All values below are estimates from a machine-learned model of what the named method would give, not calculations or measurements. Some random noise has been added.

The surrogate r2SCAN functional places the interfacial work of separation for the Ni(111)/Hf-ended orthorhombic perovskite-type SrHfO3(010) interface with an amount of H equivalent to 0.60 ML (remark: not checked against measurements) at about 0.6 J/m2.
For the first-neighbour pair formed by Na at an interstitial site and the Pd-on-Cd substitution in zinc-blende CdTe, surrogate HSE06 gives the pair binding strength (energy by which the neutral pair lies below its separate neutral constituents) as about 0.69 eV.
Note that the surrogate HSE06 interstitial trapping energy for the defect in germanium made by adding W at an interstitial site to a vacancy decorated with three Se on adjacent substitutional sites (remark: all defects neutral) is about 1.5 eV.
Method: surrogate r2SCAN; property: minimum segregation energy (interface minus semiconductor interior, at the most favourable site); structure: the NiSb/Si(001) interface with Ni at an interstitial site (remark: an idealized interface); value: -1.43 eV.
If you need the work of adhesion (energy per area to part the interface into relaxed surfaces, leaving the impurity where the energy is lower) for the CuAu(101)/NaF(001) (rock salt structure) stack with Cl at a dose of 6.4e14 cm^-2 between the layers (remark: this method failed a lab check: a work of adhesion's change between two substrates), surrogate r2SCAN+rVV10 gives 0.4 J/m².
Using surrogate r2SCAN, we find that the relaxed film-substrate work of separation for the In(101)/rock salt-type TiN(110) interface with 8.6 atoms/nm² of F (remark: not checked against measurements) is 0.0 J/m².
The interfacial dopant segregation energy obtained with surrogate r2SCAN for Al at a site normally held by Si located at the Si(110)/YC2 boundary (remark: an idealized interface) is about -1.32 eV.
The defect-pair binding energy that surrogate HSE06 assigns to the nearest-neighbour configuration of substitutional Ge on the Zn site and Al substituting for Zn in zinc-blende ZnTe (remark: all defects neutral) is 0.7 eV.
The predicted binding energy (separated minus paired, all defects neutral) for N occupying one O site and a single Ta atom replacing Zr side by side in ZrO2, using surrogate HSE06, is 3.4 eV.
With surrogate HSE06, the binding energy for Ag substituting for Si as a nearest neighbour of Na on the Ge sublattice in SiGe (remark: all defects neutral) is about 1.8 eV.
Applied to one Na atom adsorbed on the sheet directly beside the O-on-S substitution in monolayer WS2, surrogate HSE06 gives the defect-pair binding energy (all species neutral, positive for attraction) as about 1.29 eV.
For the relaxed separation work for CrB-type NbB(111) covered first with 10.7 atoms of S per square nanometre and then with Mo(110) (remark: not checked against measurements), the surrogate r2SCAN value is 1.39 J/m2.
Our surrogate HSE06 estimate of the binding energy (drop in energy from two distant neutral defects to one neutral pair) for substitutional Ag on the In site and a single Ru interstitial in adjacent positions in the In0.5Ga0.5As, with In and Ga in alternate (001) planes (the real alloy is mostly random) lattice is 1.39 eV.
The surrogate r2SCAN prediction for the segregation energy (energy change on moving the dopant from inside the semiconductor to its most stable interface site) of an interstitial Ru atom at the interface of WB2 on Si(111) (remark: an idealized interface) is -2.6 eV.
